compound	symmetry	system	functional	energy to exchange two nearby atoms [eV]
Pt2Zn3	P-3m1	Zn and Pt on each other's sites, charge: 0	ML-r²SCAN	1.16
Ga₄MgPt	Cmcm, No. 63	paired Mg-on-Pt and Pt-on-Mg antisites, charge: 0	ML-r²SCAN	1.37
spinel Cr₂CuS₄	-	paired Cr-on-Cu and Cu-on-Cr antisites, charge: 0	ML-r²SCAN	1.85
CaHf₄P	P4/mcc, No. 124	paired Ca-on-Hf and Hf-on-Ca antisites, charge: 0	ML-r²SCAN	1.27